CuRhTe4 (P21/c) by ML-r²SCAN → predicted band gap 0.00 eV
Ag(111)–1L WSSe (S side down) interface by ML-r2SCAN+rVV10 with HSE06 band edges (remark: this method failed a lab check) → electron barrier 0.33 eV